- MgTaCo2 in P4/mmm, (001) face: an ML model of the study of adsorption in HSE06 (starting from r2SCAN's structures) hybrid-DFT (HSE06) adsorption energy for *H -0.54 eV